At the ML-DFT-r2SCAN level, CaY4Ge5 in P4/mmm shows a formation energy per atom of -0.8 eV/atom.
At the ML-r2SCAN+rVV10 level, Ca6Cd2Sb2Te5 in P3 shows a formation energy per atom of -1.5 eV/atom.